Zr2O2I4 (space group P2_1/c)
functional: ML-r2SCAN+rVV10
energy separation ΔE to the next valence band: 0.014 eV

Ba2Ag2Se3 (space group C2/m)
functional: ML-r2SCAN+rVV10
energy separation ΔE to the next valence band: 0.109 eV

Re12H15N3O (space group P-1)
functional: ML-r2SCAN+rVV10
energy separation ΔE to the next valence band: 0.029 eV

CsTlMgBr6 (space group C2/c)
functional: ML-r2SCAN+rVV10
energy separation ΔE to the next valence band: 0.000 eV

CsKSn2P2 (space group P2_1/c)
functional: ML-r2SCAN+rVV10
energy separation ΔE to the next valence band: 0.131 eV

La2ZnZrO6 (space group P21/c)
functional: ML-DFT-r2SCAN
energy separation ΔE to the next valence band: 0.002 eV

Sc2Te4SO14 (space group P-1)
functional: ML-DFT-r2SCAN
energy separation ΔE to the next valence band: 0.015 eV

Ba3WN4 (space group C2/c)
functional: ML-DFT-r2SCAN
energy separation ΔE to the next valence band: 0.002 eV

YGaMoO6 (space group P3)
functional: ML-DFT-r2SCAN
energy separation ΔE to the next valence band: 0.009 eV

YScO3 (space group P4/n)
functional: ML-DFT-r2SCAN
energy separation ΔE to the next valence band: 0.001 eV

InSbOS2 (space group Pnma)
functional: ML-r2SCAN+rVV10
energy separation ΔE to the next valence band: 0.001 eV

KLiBeH4 (space group P6_3)
functional: ML-DFT-r2SCAN
energy separation ΔE to the next valence band: 0.006 eV

SrP4S7 (space group Pmn2_1)
functional: ML-DFT-r2SCAN
energy separation ΔE to the next valence band: 0.000 eV

In4Ni2AgBiF14 (space group P-1)
functional: ML-DFT-r2SCAN
energy separation ΔE to the next valence band: 0.340 eV

NaBC4O4 (space group C2/c)
functional: ML-DFT-r2SCAN
energy separation ΔE to the next valence band: 0.002 eV

La5AgTe8 (space group I-4)
functional: ML-r2SCAN+rVV10
energy separation ΔE to the next valence band: 0.004 eV

Ba6Ca2Y4TaNb3O24 (space group R-3)
functional: ML-DFT-r2SCAN
energy separation ΔE to the next valence band: 0.001 eV

Hg6Y2Ga4O15 (space group C2)
functional: ML-DFT-r2SCAN
energy separation ΔE to the next valence band: 0.007 eV

C30H28F2N4O2Be (space group P-1)
functional: ML-r2SCAN+rVV10
energy separation ΔE to the next valence band: 0.060 eV

C16H12N2NiO5 (space group R3)
functional: ML-r2SCAN+rVV10
energy separation ΔE to the next valence band: 0.068 eV

AcTaO4 (space group I-42m)
functional: ML-r2SCAN+rVV10
energy separation ΔE to the next valence band: 0.026 eV

ordered AuI0.25Cl0.75 (space group Cmm2)
functional: ML-r2SCAN+rVV10
energy separation ΔE to the next valence band: 0.251 eV

ordered CaTe0.25Se0.75 (space group Pmm2)
functional: ML-r2SCAN+rVV10
energy separation ΔE to the next valence band: 0.247 eV

Li8V2Tc2O10F5 (space group Cc)
functional: ML-DFT-r2SCAN
energy separation ΔE to the next valence band: 0.011 eV